All results below come from a machine-learned surrogate that estimates what the named method would give; none is a calculation or measurement. Some random noise has been added.

At the ML-HSE06 hybrid DFT level, the pairing energy (neutral defects, energy released on pairing) for the Cu$_\text{Ge}$-Mo$_\text{i}$ associate in germanium is 2.2 eV.
With ML-HSE06 hybrid DFT, the E_b (positive = bound) for neutral pair from neutral constituents for Zr at an interstitial site complexed with a vacancy on the Ge sublattice in zincblende Si0.5Ge0.5 (ordered alloy) is 2.4 eV.
[ML-r2SCAN meta-GGA] The work of separation (relaxed separated slabs minus the joined interface, per unit area, with the impurity on its preferred side) for TiN(001) in contact with TiSi2(001) (C49 type) across an interface containing Zr at 0.40 monolayer coverage (remark: not checked against measurements) is 2.04 J/m^2.
For a system consisting of the Se2Si2V cluster in germanium, the ML-HSE06 hybrid DFT overall cluster binding energy (all species neutral, positive when more stable than the fully separated parts) is 3.87 eV.
